Calculated results with some random noise added

A pair made of a Nb-for-Zr substitution and a Cl-for-O substitution (Nb$_{Zr}$–Cl$_{O}$) in m-zirconium dioxide was studied in approximate HSE06 (remark: the host may rearrange around Cl_O(+3)), where its complex binding energy (Fermi level at the host's own trapped hole's level, positive = bound) equals -0.19 eV.
A pair made of interstitial H and a missing Mg atom (H$_{i}$–v$_{Mg}$) in B1 magnesia was studied in approximate HSE06, where its (3-/-) CTL above the VBM equals 6.69 eV.
A pair made of a missing Ga atom and a C-for-Ga substitution (v$_{Ga}$–C$_{Ga}$) in hexagonal gallium(III) nitride was studied in approximate HSE06, where its complex binding energy (C$_{Ga}^{+}$ + v$_{Ga}^{0}$ ⇌ (C$_{Ga}$–v$_{Ga}$)$^{+}$, positive = bound) equals 1.16 eV.
Within approximate HSE06, a pair made of interstitial H and a missing Sr atom (H$_{i}$–v$_{Sr}$) in antiferrodistortive STO (remark: sensitive to the host's soft mode; the perfect host can distort, which the reference lacks; the host may rearrange around v_Sr–H_i(+1); the host may rearrange around v_Sr(0)) is found to have a complex binding energy (v$_{Sr}^{0}$ + H$_{i}^{+}$ ⇌ (v$_{Sr}$–H$_{i}$)$^{+}$, positive = bound) of 0.98 eV.
Within approximate HSE06, Al on Ti's site next to Nb on Ti's site in rutile TiO2 (P42/mnm) (remark: sensitive to the host's soft mode) is found to have a (+/2+) CTL above the VBM of 0.32 eV.
A pair made of a missing Ga atom and a Zn-on-Ga antisite defect (v$_{Ga}$–Zn$_{Ga}$) in IGZO (InGaZnO$_4$) (No. 10) (an ordered alloy) was studied in approximate HSE06 (remark: Zn_Ga–v_Ga(-4) may not be converged; v_Ga can rearrange into a lower defect), where its complex binding energy (Fermi energy at the conduction band edge, positive = bound) equals -1.34 eV.
Within approximate HSE06, a pair made of a missing C atom and a missing C atom (v$_{C}$–v$_{C}$) in 4H-silicon carbide is found to have a complex binding energy (v$_{C}^{+}$ + v$_{C}^{2+}$ ⇌ (v$_{C}$–v$_{C}$)$^{3+}$, positive = bound) of -0.25 eV.
Within approximate HSE06, v$_{O}$-mediated N$_{O}$ diffusion in germania (GeO$_2$) (No. 152) (α-quartz, q = +1) (remark: r2SCAN's barrier changed by -0.34 eV from the smaller supercell to the larger, so it may not be converged in the cell's size; In r2SCAN a form with the empty site further from the guest, or the host further rearranged, lies up to 1.4 eV below the lowest compact form; The r2SCAN search in 243 sites also met a path whose top is at only about 2.0 eV) is found to have an E$_{mig}$ for 3D diffusion of 2.69 eV.
A pair made of an Y-for-Hf substitution and a Sn-for-Hf substitution (Y$_{Hf}$–Sn$_{Hf}$) in monoclinic hafnia was studied in approximate HSE06 (remark: the host may rearrange around Y_Hf(+1)), where its complex binding energy (Sn$_{Hf}^{0}$ + Y$_{Hf}^{+}$ ⇌ (Sn$_{Hf}$–Y$_{Hf}$)$^{+}$, positive = bound) equals 0.64 eV.
Ag migration by the interstitial mechanism in Cu2O (Pn-3m) (cuprite, charge 0, unpaired electrons: 1) was studied in approximate r2SCAN (remark: The search reached its limit of time before it had tried every likely hop, so a lower path is likelier than usual; The lowest form's or the saddle's largest moves, in the smaller cell and then in HSE06, add up to over 0.8 Å, so HSE06's value is less sure), where its E$_{mig}$ for 3D diffusion equals 0.31 eV.
A pair made of a missing N atom and a C-for-B substitution (v$_{N}$–C$_{B}$) in hexagonal boron nitride was studied in approximate HSE06 (remark: C_B–v_N can rearrange into a lower defect), where its complex binding energy (neutral pair from neutral constituents, positive = bound) equals 2.15 eV.
Within approximate HSE06, O on N's site next to Sc on Al's site in wurtzite AlN (P63mc) is found to have a (-/0) CTL above the VBM of 5.62 eV.
A pair made of a P-for-Si substitution and a N-for-O substitution (P$_{Si}$–N$_{O}$) in hafnium orthosilicate (HfSiO$_4$) (No. 141) was studied in approximate HSE06, where its (2-/0) CTL above the VBM equals 5.61 eV.
Within approximate HSE06, Al on Zr's site next to a vacancy of O in HfZrO4 (Pc) (an ordered alloy) is found to have a complex binding energy (Al$_{Zr}^{-}$ + v$_{O}^{+}$ ⇌ (Al$_{Zr}$–v$_{O}$)$^{0}$, positive = bound) of 1.11 eV.
Within approximate HSE06, a pair made of a missing Al atom and a Ga-for-Al substitution (v$_{Al}$–Ga$_{Al}$) in θ-aluminum oxide (No. 12) (remark: Ga_Al–v_Al(-3) may not be converged) is found to have a (3-/2-) CTL above the VBM of 2.88 eV.
P migration by the interstitial mechanism in GaAs (F-43m) (zinc-blende, charge -1) was studied in approximate r2SCAN, where its E$_{mig}$ for 3D diffusion equals 0.88 eV.
Within approximate HSE06, a pair made of interstitial Cu and a N-for-O substitution (Cu$_{i}$–N$_{O}$) in alpha-quartz silicon dioxide (No. 154) is found to have a complex binding energy (N$_{O}^{0}$ + Cu$_{i}^{2+}$ ⇌ (N$_{O}$–Cu$_{i}$)$^{2+}$, positive = bound) of 0.85 eV.
Within approximate r2SCAN, Ca diffusing interstitially in germanium (Ge) (No. 227) (diamond-cubic, q = +2) is found to have an E$_{mig}$ for 3D diffusion of 1.21 eV.
Mg on C's site next to Si on C's site in C (Fd-3m) was studied in approximate HSE06, where its (-/0) CTL above the VBM equals 4.43 eV.
Within approximate HSE06, Ti on Mo's site next to a vacancy of Mo in 2H-MoS2 (P63/mmc) (remark: Ti_Mo–v_Mo(-3) may not be converged) is found to have a (3-/2-) CTL above the VBM of 1.11 eV.
Within approximate HSE06, Ca on La's site next to interstitial H in rhombohedral LaAlO3 (R-3c) is found to have a complex binding energy (Ca$_{La}^{-}$ + H$_{i}^{-}$ ⇌ (Ca$_{La}$–H$_{i}$)$^{2-}$, positive = bound) of -0.02 eV.
Within approximate HSE06, a pair made of a Na-for-Zn substitution and a Cl-for-O substitution (Na$_{Zn}$–Cl$_{O}$) in wurtzite zinc(II) oxide (No. 186) (remark: a level of Na_Zn may be missing) is found to have a complex binding energy (Fermi energy at mid-gap, positive = bound) of 0.59 eV.
Within approximate HSE06, a pair made of a Na-for-Ca substitution and a Na-for-Ca substitution (Na$_{Ca}$–Na$_{Ca}$) in fluorite calcium fluoride is found to have a complex binding energy (neutral pair from neutral constituents, positive = bound) of 0.66 eV.
A pair made of a missing In atom and a Si-for-In substitution (v$_{In}$–Si$_{In}$) in ZB indium(III) phosphide was studied in approximate HSE06 (remark: Si_In–v_In can rearrange into a lower defect; v_In can rearrange into a lower defect), where its complex binding energy (Fermi energy at mid-gap, positive = bound) equals 0.57 eV.